bilayer Nb2PtS6; ML-r2SCAN+rVV10 (remark: this method failed a lab check); work of separation 0.352 J/m²
film of Pm3̄m LaZn(110) on P6₃/mmc Ti₂AlC(0001); ML-r2SCAN+rVV10 (remark: this method failed a lab check); work of separation 2.91 J/m²
RuCd–a-Al₂O₃ interface; ML-DFT-r2SCAN (remark: a learned potential made the glass; this method failed a lab check); effective work function 3.90 eV
stack with a mixed oxide of radium (75%) and tantalum (25%) between amorphous SiO₂ and amorphous HfO₂; ML-DFT-r2SCAN (remark: a learned potential made the glass; this method failed a lab check; the HfO2 is largely crystalline); threshold shift -0.950 V
P6222 NbSi2(10-10) on Cmcm NiB(010); ML-r2SCAN+rVV10 (remark: this method failed a lab check); work of separation 3.17 J/m²
Ca2HfBi6 (P-3m1); ML-r2SCAN+rVV10; estimated band gap 0.00 eV
Y₂TiN₂ (yttrium titanium nitride) (P1), Va_N migration, path: the easiest; ML-r2SCAN on a learned potential's paths; migration barrier 2.79 eV
PtGaSi2 (P-3m1); ML-DFT-r2SCAN (remark: without LO-TO splitting); highest zone-center phonon frequency 375 cm⁻¹
La₃SmInNi₂Au₃O₁₂ (P1̄); ML-DFT-HSE06 (remark: 4f levels left out); estimated band gap 1.65 eV
P4₂/mnm RuIn₃(101)/P4₃2₁2 SiO₂(100); ML-r2SCAN+rVV10 with HSE06 band edges; valence offset (film less substrate) 3.83 eV
amorphous hafnium aluminum silicon oxide (Al/(Hf+Al+Si) = 0.34, Si/(Hf+Al+Si) = 0.22); ML-r2SCAN with HSE06's shift (remark: a learned potential made the glass; this method failed a lab check); estimated Tauc gap 5.87 eV
Y-Pd-Sn compound YPd₆Sn (Fm3̄m); ML-DFT (LDA); bulk modulus 179 GPa
amorphous germanium-silicon-antimony-tellurium (31 at.% Ge, 14 at.% Si, 29 at.% Sb and 26 at.% Te); ML-r2SCAN with HSE06's shift (remark: a learned potential made the glass; this method failed a lab check); estimated Tauc gap 0.37 eV
Rb₆NpO₆ (rubidium neptunium oxide) (R3̄); ML-DFT-r2SCAN; mean electron effective mass 3.4 electron masses
interface of InAs₀.₁₈₇₅P₀.₇₅Sb₀.₀₆₂₅ with InP, (001) orientation, at the in-plane lattice constant of InAs; ML-HSE06+SOC (remark: this method failed a lab check); electron barrier from the first layer into the second 0.14 eV
N3S2 (Cmce), (001) surface; ML-r2SCAN+rVV10; ionization potential 6.14 eV
crystalline TaVN₂–a-ZrO₂ interface; ML-DFT-r2SCAN (remark: a learned potential made the glass); unrelaxed work of separation 2.52 J/m²
Mg6ReO8 (Fm-3m); ML-DFT-r2SCAN; estimated band gap 1.76 eV
Ni-Pt compound Ni₉Pt₂ (Pnma), (011) surface plane; ML-DFT-r2SCAN; work function 4.66 eV
Cd₃BeS₈ (cadmium beryllium sulfide) (I4̄); ML-HSE06 with spin-orbit coupling where it matters, averaged at 300 K, over all directions; mean hole mass in HSE06 1.22 mₑ
Ca₂ZrPdWO₈ (P1̄); ML-DFT-r2SCAN; bulk modulus 148 GPa
film of Ir(001) on orthorhombic perovskite-structured YAlO₃(010); ML-r2SCAN+rVV10 with HSE06 band edges; electron barrier 4.30 eV
MgBeAl₂Si₂N₆ (I4/mmm); ML-G0W0 with spin-orbit coupling; estimated band gap 5.65 eV
film of Al(111) on MnP-structured NiSi(210); ML-r2SCAN+rVV10 (remark: this method failed a lab check); work of separation 2.40 J/m²